BaMo4N6 (Pmm2)
functional: ML-r2SCAN+rVV10
density: 7.05 g/cm³